Surrogate-model predictions

compound & functional & work of separation per unit area [J/m2] \\
\hline
TmIn$_{3}$(111) [Pm$\bar{3}$m]/rhodium silicide (111) [P2$_{1}$3] & ML-r²SCAN+rVV10 & 3 \\